Estimated by a model fitted to DFT

ML-estimated r²SCAN+rVV10 run on α-Ga(100) on a cubic CoSi₂(111) substrate finished: work of separation = 1.84 J/m²